Formula  Method  Remark  Threshold voltage shift [V]
amorphous SiO2/HfO2 gate stack with 75% Gd–25% Lu oxide dipole layer  ML-r2SCAN meta-GGA  a learned potential made the glass; this method failed a lab check; the HfO2 is largely crystalline  -0.395
amorphous SiO2/HfO2 gate stack with 75% Eu–25% Mo oxide dipole layer  ML-r2SCAN meta-GGA  a learned potential made the glass; this method failed a lab check; the HfO2 is largely crystalline  -0.334
a-SiO2/(Be,Mg)Ox/a-HfO2 (interlayer with Be:Mg = 50:50 and 10.9×10¹⁴ cations cm⁻²)  ML-r2SCAN meta-GGA  a learned potential made the glass; this method failed a lab check; the HfO2 is largely crystalline  -0.148
a-SiO2/a-HfO2 interface with CeO_x interlayer (Ce dose 3.6×10¹⁴ cm⁻²)  ML-r2SCAN meta-GGA  a learned potential made the glass; this method failed a lab check; the HfO2 is largely crystalline  -0.486
amorphous SiO2/HfO2 with an oxide layer of 75% P and 25% Mg  ML-r2SCAN meta-GGA  a learned potential made the glass; this method failed a lab check; the HfO2 is largely crystalline  -0.414
a-SiO2/(La,Zr)Ox/a-HfO2 (interlayer with La:Zr = 50:50 and 3.6×10¹⁴ cations cm⁻²)  ML-r2SCAN meta-GGA  a learned potential made the glass; this method failed a lab check; the HfO2 is largely crystalline  -0.400
amorphous SiO2/HfO2 gate stack with 50% Ba–50% Lu oxide dipole layer  ML-r2SCAN meta-GGA  a learned potential made the glass; this method failed a lab check; the HfO2 is largely crystalline  -0.869
amorphous SiO2/HfO2 gate stack with 75% Po–25% Na oxide dipole layer  ML-r2SCAN meta-GGA  a learned potential made the glass; this method failed a lab check; the HfO2 is largely crystalline  -1.040